ML estimates.

With ML-r2SCAN, we obtain for NaSbO3 (No. 148) (temperature: 300 K) an isochoric volumetric heat capacity of 2.45 MJ/(m³ K).